* hexagonal PdTe (10-11) on a columbite CaNb<sub>2</sub>O<sub>6</sub> (100) substrate: ML-r²SCAN+rVV10 with HSE06 band edges (remark: this method failed a lab check) electron barrier height 3.00 eV